Machine-learning estimates, not calculations

estimated HSE06 run on monoclinic HfO2, O_i defect with substitutional Mn on the Hf site as its nearest neighbour finished: E_B (neutral) = 0.51 eV
surrogate HSE06 run on monoclinic Ga2O3, N at an interstitial site next to an extra Li atom between lattice sites finished: fixed-charge binding energy (q = 0) = 1.05 eV
ML-HSE06 run on CuAu-I ordered InGaAs2 (P-4m2), K on Ga's site next to interstitial As, an ordered alloy finished: energy gain upon K_Ga(0) + As_i(+1) → K_Ga–As_i(+1) = 1.14 eV
estimated HSE06 run on wurtzite GaN, F on the N site paired with a Be_i interstitial finished: binding energy of the pair in charge state +2 = 0.7 eV